Surrogate-model predictions

With ML-hybrid DFT (HSE06), we obtain for Ba on Hf's site next to interstitial C in monoclinic HfO2 (P21/c) (remark: shallow levels aren't counted) a (0/−) charge transition level above the VBM of 3.38 eV.
With surrogate hybrid DFT (HSE06), we obtain for the Li(Al)-C(O) complex in alpha-Al2O3 (R-3c) (remark: shallow levels aren't counted) a (5+/4+) charge transition level above the VBM of 0.39 eV.
Calculations on the Mg(Ca)-C(Ca) complex in fluorite CaF2 with ML-predicted hybrid DFT (HSE06) (remark: shallow levels aren't counted) yield a (0/2−) charge transition level above the VBM of 6.74 eV.
Calculations on the Cr(i)-Be(i) complex in Ga1 N1 with ML-hybrid DFT (HSE06) (remark: shallow levels aren't counted) yield a (3+/2+) charge transition level above the VBM of 1.45 eV.
With ML-predicted hybrid DFT (HSE06), we obtain for the Sb(Sr)-B(Sr) complex in tetragonal SrTiO3 (I4/mcm) (remark: shallow levels aren't counted) a (0/2−) charge transition level above the VBM of 3.23 eV.
With ML-hybrid DFT (HSE06), we obtain for the Mn(i)-Ag(Zn) complex in O1 Zn1 (remark: shallow levels aren't counted) a (2+/+) charge transition level above the VBM of 1.08 eV.
Calculations on the Zn(Zr)-Si(Hf) complex in Hf1 O4 Zr1 (Pc) (atomically ordered alloy) with estimated hybrid DFT (HSE06) (remark: shallow levels aren't counted) yield a (0/−) charge transition level above the VBM of 1.27 eV.
With surrogate hybrid DFT (HSE06), we obtain for the Sn(Si)-N(Si) complex in 3C-SiC (F-43m) (remark: shallow levels aren't counted) a (+/0) charge transition level above the VBM of 2.02 eV.
With estimated hybrid DFT (HSE06), we obtain for Nb on Mo's site next to interstitial F in 2H-MoS2 (P63/mmc) (remark: shallow levels aren't counted) a (−/2−) charge transition level above the VBM of 0.35 eV.
With estimated hybrid DFT (HSE06), we obtain for the Se(P)-As(In) complex in In1 P1 (remark: shallow levels aren't counted) a (2+/+) charge transition level above the VBM of 0.02 eV.
Calculations on the Si(Y)-P(O) complex in cubic Y2O3 with ML-hybrid DFT (HSE06) (remark: shallow levels aren't counted) yield a (4+/2+) charge transition level above the VBM of 2.4 eV.
Calculations on the N(O)-Ga(La) complex in hexagonal La2O3 (P-3m1) with estimated hybrid DFT (HSE06) (remark: shallow levels aren't counted) yield a (2+/−) charge transition level above the VBM of 2.27 eV.
Calculations on S on N's site next to Sc on B's site in BN (F-43m) with surrogate hybrid DFT (HSE06) (remark: shallow levels aren't counted) yield a (+/0) charge transition level above the VBM of 5.6 eV.
Calculations on a pair made of an interstitial vanadium atom and a substitutional silver dopant in Si with ML-predicted hybrid DFT (HSE06) (remark: shallow levels aren't counted) yield a (+/0) charge transition level above the VBM of 0.3 eV.
With estimated hybrid DFT (HSE06), we obtain for the V(O)-Fe(Ti) complex in anatase TiO2 (I4_1/amd) (remark: shallow levels aren't counted) a (2+/+) charge transition level above the VBM of 1.34 eV.
With surrogate hybrid DFT (HSE06), we obtain for the Nb(Be)-Ca(Be) complex in bromellite (BeO) (remark: shallow levels aren't counted) a (0/−) charge transition level above the VBM of 7.42 eV.
Calculations on the Cu(i)-B(Si) complex in alpha-quartz SiO2 (P3_221) with estimated hybrid DFT (HSE06) (remark: shallow levels aren't counted) yield a (+/0) charge transition level above the VBM of 2.74 eV.
Calculations on the H(i)-Co(i) complex in Al1 N1 with ML-estimated hybrid DFT (HSE06) (remark: shallow levels aren't counted) yield a (3+/2+) charge transition level above the VBM of 0.76 eV.
Calculations on the Zn(Zr)-Si(O) complex in monoclinic ZrO2 with ML-predicted hybrid DFT (HSE06) (remark: shallow levels aren't counted) yield a (0/2−) charge transition level above the VBM of 3.58 eV.
Calculations on the H(i)-B(W) complex in 2H-WSe2 with surrogate hybrid DFT (HSE06) (remark: shallow levels aren't counted) yield a (−/2−) charge transition level above the VBM of 0.57 eV.
With ML-estimated hybrid DFT (HSE06), we obtain for the Zn(C)-N(C) complex in cubic diamond (C) (remark: shallow levels aren't counted) a (0/−) charge transition level above the VBM of 1.77 eV.
With ML-hybrid DFT (HSE06), we obtain for W on Si's site next to interstitial K in HfSiO4 (I41/amd) (remark: shallow levels aren't counted) a (0/−) charge transition level above the VBM of 5.68 eV.
Calculations on a pair made of an interstitial vanadium atom and a nitrogen substitutional on oxygen in cassiterite (SnO2) with ML-predicted hybrid DFT (HSE06) (remark: shallow levels aren't counted) yield a (5+/3+) charge transition level above the VBM of 0.04 eV.
Calculations on B on Ga's site next to interstitial Cl in zinc-blende GaAs (F-43m) with estimated hybrid DFT (HSE06) (remark: shallow levels aren't counted) yield a (+/0) charge transition level above the VBM of 0.71 eV.
Calculations on the Ge(Sn)-Ga(Sn) complex in alpha-SnO (P4/nmm) with estimated hybrid DFT (HSE06) (remark: shallow levels aren't counted) yield a (0/−) charge transition level above the VBM of 0.25 eV.
Calculations on the V(O)-Mo(Zr) complex in zircon-type ZrSiO4 with estimated hybrid DFT (HSE06) (remark: shallow levels aren't counted) yield a (−/2−) charge transition level above the VBM of 5.51 eV.
Calculations on In on Ge's site next to N on O's site in rutile GeO2 (P42/mnm) with ML-hybrid DFT (HSE06) (remark: shallow levels aren't counted) yield a (4+/3+) charge transition level above the VBM of 0.69 eV.
Calculations on the N(i)-Ti(In) complex in bixbyite In2O3 (Ia-3) with ML-predicted hybrid DFT (HSE06) (remark: shallow levels aren't counted) yield a (3+/2+) charge transition level above the VBM of 0.87 eV.
With estimated hybrid DFT (HSE06), we obtain for the Pd(Ge)-Mg(Ge) complex in zinc-blende SiGe (atomically ordered alloy) (remark: shallow levels aren't counted) a (0/−) charge transition level above the VBM of 0.34 eV.
With estimated hybrid DFT (HSE06), we obtain for the Re(W)-F(S) complex in 2H-WS2 (remark: shallow levels aren't counted) a (0/−) charge transition level above the VBM of 1.45 eV.
With ML-hybrid DFT (HSE06), we obtain for the C(i)-Y(Ga) complex in monoclinic Ga2O3 (remark: shallow levels aren't counted) a (2+/+) charge transition level above the VBM of 2.31 eV.
With estimated hybrid DFT (HSE06), we obtain for S on O's site next to interstitial Ni in rhombohedral LaAlO3 (R-3c) (remark: shallow levels aren't counted) a (6+/4+) charge transition level above the VBM of 0.68 eV.